## SrMgSbF (space group P4/nmm, #129), C substituting for Sb (CSb), in the growth that favours it most
ML-r2SCAN with HSE06 band edges results
remark: further charges may be stable
formation energy with Fermi level in mid gap: 2.1 eV

## LiTi3Te4 (space group I4/mmm, #139)
ML-r2SCAN+rVV10 results
bulk modulus: 60 GPa